{"compound": "CsVSe2S", "space_group": "P-1", "system": "at 300 kelvin", "method": "ML-r2SCAN+rVV10", "isotopically pure κ_ph [W m-1 K-1]": 0.73}
{"compound": "AuIn2 contact to InP(001)", "method": "ML-r²SCAN", "γ_int [J m⁻²]": 0.76}
{"compound": "Fe", "space_group": "Fm-3m", "system": "dilute S solute", "method": "ML-r²SCAN", "enthalpy of dissolution of the solute from its elemental form [eV]": 0.64}
{"compound": "amorphous Ga25Y14Se61", "method": "ML-r²SCAN", "remark": "a learned potential made the glass", "static dielectric constant": 13.9}
{"compound": "ZnInMn", "space_group": "P31m", "method": "ML-r²SCAN", "bulk resistivity at room temperature [micro-ohm cm]": 32.9}
{"compound": "Ga2Ge7", "space_group": "Cmc21", "method": "ML-r²SCAN", "estimated energy gap [eV]": 0.08}
{"compound": "MnIr2Al8(001) slab", "space_group": "Immm", "method": "ML-r²SCAN", "surface energy [J m⁻²]": 1.55}
{"compound": "NiY2TiO6", "space_group": "R3", "method": "ML-r2SCAN+U", "estimated energy gap [eV]": 3.58}